# Learned estimates of DFT results for real and hypothetical materials (not first-principles results)

Formula	Theory	Remark	Electron Schottky barrier [eV]
R-3m PtCoO2(0001) on P6322 BaAl2O4(0001)	ML-r²SCAN+rVV10 with HSE06 band edges	this method failed a lab check	2.08
I4/mmm ZrH2(101) on P42/mnm GeO2(100), fit 2	ML-r²SCAN+rVV10 with HSE06 band edges	this method failed a lab check	0.00